Properties predicted by machine learning:

ML-r2SCAN run on Mn3Si3As8Ir2 (P42/mmc) finished: states at the Fermi level = 0.19 per eV per atom